crystal & theory & remark & work of separation [J m-2] \\
\hline
SnTe₅ in bilayer form & ML-r2SCAN+rVV10 & this method failed a lab check & 0.35 \\
bilayer NbTe2I & ML-r2SCAN+rVV10 & this method failed a lab check & 0.28 \\